Estimated by a model fitted to DFT

cubic HoHg(110) on a hexagonal CdSe(11-20) substrate
functional: ML-predicted r²SCAN+rVV10
remark: this method failed a lab check: work of separation
work of separation: 1.44 J/m²

tetragonal AgAlSe2(101) on a cubic KCl(100) substrate
functional: ML-predicted r²SCAN+rVV10
work of separation: 0.38 J/m²

tetragonal W5Si3(100) on a cubic YSb(100) substrate
functional: ML-predicted r²SCAN+rVV10
work of separation: 1.69 J/m²

cubic V3Ge(110) on a tetragonal Mo5Si3(110) substrate
functional: ML-predicted r²SCAN+rVV10
work of separation: 5.19 J/m²

hexagonal NbSe2(0001) on a tetragonal Pd4Se(100) substrate
functional: ML-predicted r²SCAN+rVV10
work of separation: 1.61 J/m²

trigonal BiPO4(0001) on a cubic Si(111) substrate
functional: ML-predicted r²SCAN+rVV10
work of separation: 1.89 J/m²

orthorhombic ScSi(010) on a hexagonal Ti3AlC2(0001) substrate
functional: ML-predicted r²SCAN+rVV10
work of separation: 2.81 J/m²

tetragonal RuO2(110) on a cubic Na2Te(111) substrate
functional: ML-predicted r²SCAN+rVV10
remark: this method failed a lab check: work of separation
work of separation: 0.64 J/m²

Imma BaAg2(112) on P4/mbm Mo3B2(110)
functional: ML-predicted r²SCAN+rVV10
work of separation: 2.7 J/m²

B-terminated TaB2(0001) (aluminium diboride structure)/Re(0001) interface
functional: ML-predicted r²SCAN+rVV10
remark: this method has passed no lab check, and failed one on pairs that react
work of separation: 4.67 J/m²

cubic HfB12(111) on a hexagonal Ti2GaN(0001) substrate
functional: ML-predicted r²SCAN+rVV10
work of separation: 8.55 J/m²

ScB2(10−11) (aluminium diboride structure)/Al3Sc(111) interface
functional: ML-predicted r²SCAN+rVV10
remark: this method has passed no lab check, and failed one on pairs that react
work of separation: 2.51 J/m²

cubic Pt(110) on a tetragonal Nb5Se4(100) substrate
functional: ML-predicted r²SCAN+rVV10
work of separation: 2.63 J/m²

RuAl(110) on Sc-ended ScB2(0001) (aluminium diboride structure)
functional: ML-predicted r²SCAN+rVV10
remark: this method has passed no lab check, and failed one on pairs that react
work of separation: 3.94 J/m²

cubic BaNbO3(110) on an orthorhombic Co2Si(001) substrate
functional: ML-predicted r²SCAN+rVV10
work of separation: 1.54 J/m²

Fm-3m LuS(100) on I4/mcm Ba3TiS5(001)
functional: ML-predicted r²SCAN+rVV10
remark: this method failed a lab check: work of separation
work of separation: 0.73 J/m²